Slide 4: MgSnRh2 at a glance
ML-estimated volume per atom: 15.2 Å^3
Slide 4: PdNiBi at a glance
ML-estimated volume per atom: 17.6 Å^3
Slide 4: Tb₀.₄₅Dy₀.₅₅ at a glance
ML-estimated volume per atom: 31 Å^3
Slide 4: Ca₃SrMg₂Te₂O₁₂ at a glance
ML-estimated volume per atom: 12.4 Å^3
Slide 4: Sr₆Nb₄Rh₂O₁₉ at a glance
ML-estimated volume per atom: 12.3 Å^3
Slide 4: Sr₃In₂As₆H₆O₁₈ at a glance
ML-estimated volume per atom: 13.4 Å^3
Slide 4: CoSe₃N₃O₂ at a glance
ML-estimated volume per atom: 19.4 Å^3
Slide 4: La₃Bi₈Pd₄ at a glance
ML-estimated volume per atom: 26 Å^3